# Learned estimates of DFT results for real and hypothetical materials

Crystal & Symmetry & System & Functional & Remark & Result \\
\hline
Co2Pd3 intermetallic & I4/mmm & (103) facet & ML-r2SCAN & - & workfunction 4.69 eV \\
amorphous Y2Zn2O5 on monolayer MoS2 & - & - & ML-r2SCAN with hybrid band edges & a learned potential made the glass; this method failed a lab check & CBO (Y2Zn2O5 − MoS2) 2.18 eV \\
La2In3Si & Pmm2 & - & ML-r2SCAN & - & E_form -0.64 eV/atom \\
Fe3As (iron arsenide) & R-3m & - & ML-r2SCAN & - & bulk elastic modulus 133 GPa \\
LaRuGa3 intermetallic & Pm-3n & La/Ga site exchange, charge: 0 & ML-r2SCAN & - & antisite pair formation energy (nearby sites) 2.50 eV \\
orthorhombic As2SO6(001) on a rhombohedral AlF3(10-14) substrate & - & - & ML-r2SCAN+rVV10 with HSE06 band edges & - & VBO (As2SO6 − AlF3) 3.98 eV \\
LaScS3 (lanthanum scandium sulfide) & Fddd & - & ML-r2SCAN & without LO-TO splitting & maximum zone-center phonon frequency (no LO-TO splitting) 358 1/cm \\
KLiZnGeP4 & I-4 & - & ML-r2SCAN & - & valence-band hole effective mass 0.91 m₀ \\
La2TeS2 & R3m & sulfur antisite on the lanthanum site (S_La), optimal growth conditions for forming the defect & ML-r2SCAN+rVV10 with HSE06 band edges & further charges may be stable & E_form (E_F at midgap) 2.78 eV \\
amorphous Te97Y3 oxynitride with 8% N & - & - & ML-HSE06 & a learned potential made the glass & estimated electronic gap counting tail states 3.10 eV \\
junction between Ga0.6875In0.3125Sb and In0.6875Al0.3125As0.875Sb0.125 on In0.3125Ga0.6875Sb(001) & - & - & ML-HSE06+SOC & this method failed a lab check & CBO (In0.6875Al0.3125As0.875Sb0.125 − In0.3125Ga0.6875Sb) -0.35 eV \\
C12H23NO6 & P1 & boron atom occupying a carbon lattice site (B_C) & ML-HSE06 & further charges may be stable & (−/0) level relative to the valence band maximum 2.67 eV \\
Gd8Sc7AlW8O48 & P-1 & - & ML-HSE06 & - & estimated band gap E_g 4.65 eV \\
Rb9In5GaSb9 (rubidium indium gallium antimonide) & P1 & - & ML-r2SCAN & without LO-TO splitting & maximum zone-center phonon frequency (no LO-TO splitting) 203 1/cm \\
Fe3Zr intermetallic & Pnma & Zr/Fe site exchange, charge: 0 & ML-r2SCAN & - & antisite pair formation energy (nearby sites) 1.41 eV \\
Li2Mg3PuO6 & C2/m & - & ML-r2SCAN & without LO-TO splitting & maximum zone-center phonon frequency (no LO-TO splitting) 619 1/cm \\
GaBi3O6 & R-3 & O vacancy, in the growth that favours it most & ML-r2SCAN with HSE06 band edges & further charges may be stable & E_form (E_F at midgap) 0.57 eV \\
Cu4CrW2SbO12 & P1 & - & ML-r2SCAN+U & - & valence-band hole effective mass 5.6 m₀ \\
amorphous niobium strontium gallium oxide (Sr/(Nb+Sr+Ga) = 0.3, Ga/(Nb+Sr+Ga) = 0.14) & - & - & ML-r2SCAN+rVV10 & a learned potential made the glass & formation energy -2.92 eV/atom \\
amorphous silicon titanium lanthanum oxide (Ti/(Si+Ti+La) = 0.36, La/(Si+Ti+La) = 0.08) & - & - & ML-r2SCAN with HSE06's shift & a learned potential made the glass; this method failed a lab check & estimated Tauc gap 4.59 eV \\
amorphous tantalum silicon oxide (Si/(Ta+Si) = 0.45) & - & - & an ML model of a learned potential & - & density ρ 4.72 g/cc \\
cubic ZnSe(100) on a rhombohedral InF3(01-12) substrate & - & - & ML-r2SCAN+rVV10 with HSE06 band edges & - & VBO (ZnSe − InF3) 4.73 eV \\
Y3Au electrode on amorphous HfO2 & - & - & ML-r2SCAN & a learned potential made the glass; this method failed a lab check & effective work function 3.28 eV \\
antiperovskite Ti3AlN(110)/monoclinic LuNbO4(110) stack & - & - & ML-r2SCAN+rVV10 with HSE06 band edges & this method failed a lab check & Φ_Bn 0.75 eV \\